Estimates, from a fitted model

For each compound: ML-estimated atomic volume [Å^3]; ML-estimated melting point [kelvins]
SrCu₂P₂ | 17.1 1400
NaLiNi₂Ge₄O₁₂ | 11.7 1400
B₃H₇P | 10.0 350
Cu₂Sn₃O₈ | 11.6 1700
AlBi₁₂O₅ [P2₁/c] | 25 760
BaMnH₂As₂O₈ | 12.7 1100
C4H2CuO2S2 [P42/mmc] | 14.4 590
NdNi₅Si | 13.8 1600